Estimated by a model fitted to DFT

* HfO2 (space group Pca21), P_O-Sn_Hf complex: ML-HSE06 association energy for P_O(+3) + Sn_Hf(0) → P_O–Sn_Hf(+3) 0.95 eV